ML-r²SCAN and r²SCAN+rVV10 gives MgZnTe2 (space group I-42d) an ε(0) of 8.6. ML-r²SCAN and r²SCAN+rVV10 predicts that PtSeO₃ (space group R3m, rhombohedral) has an ε(0) of 7.6. ML-r²SCANh gives Ta₁₆Sc₁₅LaO₆₄ (space group C2, monoclinic) an ε(0) of 25.1. ML-B3LYP predicts that Ga₂BeS₄ (space group I4̄2m, tetragonal) has an ε(0) of 8.2. ML-r2SCAN meta-GGA predicts that Zn₂Cu₂Sr₃As₄ (space group P3̄m1, trigonal) has an ε(0) of 18.1. ML-r²SCAN and r²SCAN+rVV10 gives ScCuCaSe₃ (space group Cmcm, orthorhombic) an ε(0) of 20.2. ML-r²SCAN and r²SCAN+rVV10 predicts that Rb₂Se₂S (space group Cmc2₁, orthorhombic) has an ε(0) of 7.1. ML-r²SCAN+U and HSE06 predicts that K3Co2InO6 (space group C2/m) has an ε(0) of 9.4. ML-r2SCAN meta-GGA gives HgPrCsSe₃ (space group Cmcm, orthorhombic) an ε(0) of 13.8. ML-r2SCAN meta-GGA predicts that NbAuZn₂N₄ (space group Pmn2₁, orthorhombic) has an ε(0) of 15.2. ML-r²SCAN and r²SCAN+rVV10 predicts that WZn₃O₆ (space group C2/c, monoclinic) has an ε(0) of 23.7. ML-r²SCANh predicts that Ga₂BaSiO₆ (space group P1, triclinic) has an ε(0) of 10.7. ML-r2SCAN meta-GGA gives PbBa₄S₁₃ (space group P4̄2₁m, tetragonal) an ε(0) of 13.1. ML-r2SCAN meta-GGA predicts that Si2BAs (space group Pna21) has an ε(0) of 12.5. ML-r²SCANh predicts that BaNNbO₆ (space group P3, trigonal) has an ε(0) of 11.1. ML-r²SCANh gives WGaLaO₆ (space group P3̄1c, trigonal) an ε(0) of 30.7. ML-r²SCAN and HSE06 predicts that ScMnLiF₆ (space group P3̄1c, trigonal) has an ε(0) of 8.3. ML-r²SCAN0 predicts that Cd₄MgThO₇ (space group R3̄, rhombohedral) has an ε(0) of 16.5. ML-r2SCAN meta-GGA predicts that CaAl2ThO6 (space group R32) has an ε(0) of 26.1. ML-r2SCAN meta-GGA gives Bi₂Ga₄CaSrB₂O₁₄ (space group P1̄, triclinic) an ε(0) of 13.1. ML-r²SCAN and r²SCAN+rVV10 gives AlIn₃Cs₄Te₈ (space group Cc, monoclinic) an ε(0) of 9.4. ML-r²SCAN and r²SCAN+rVV10 predicts that PbP₂S₆ (space group Imma, orthorhombic) has an ε(0) of 15.4. ML-r2SCAN meta-GGA predicts that ZnP4O11 (space group P21/c) has an ε(0) of 5.25. ML-r²SCAN and r²SCAN+rVV10 gives Bi₂Sr₅Se₂S₆ (space group Pc, monoclinic) an ε(0) of 23.1.